Estimates for ideal, clean interfaces

Within ML-r2SCAN+rVV10, Pnma Cr3C2(100) on P4/mmm MnPd(001) is found to have a work of separation of 4.55 J/m².